Properties predicted by machine learning for real and hypothetical materials (not first-principles results)

With ML-r2SCAN, we obtain for ScBi₂O₄Br (#123) a phonon band center of 269 cm⁻¹. Calculations on Rh2VGe (I4/mmm) with ML-r2SCAN yield a phonon band center of 175 cm⁻¹.